Read every value below as a machine-learned estimate of what the stated method would give, not as a calculation or measurement. Some random noise has been added.

Result for WSi2 on SiGe(110) with one H atom in an interstitial position at the interface (remark: an idealized interface), ML-r2SCAN level, segregation energy: -1.67 eV.
The pair dissociation energy (energy needed to split the neutral pair into isolated neutral defects) obtained with ML-HSE06 for substitutional Ag on the Ge site and P at a site normally held by Si side by side in SiGe, ordered as zinc blende (the real alloy is random) is about 1.75 eV.
Method: ML-r2SCAN; property: relaxed separation work; structure: an interface holding a sheet density of 4.6e14 Cl atoms per cm² between Ir(111) and Ru-ended RuSi(111) (caesium chloride structure) (remark: not checked against measurements); value: 0.5 J/m2.
Here the neutral binding energy (referenced to the two isolated neutral defects, positive if pairing is favoured) for an interstitial B atom with S substituting for N as its nearest neighbour in Si3N4 (P63/m) is given by ML-HSE06 as about 0.71 eV.
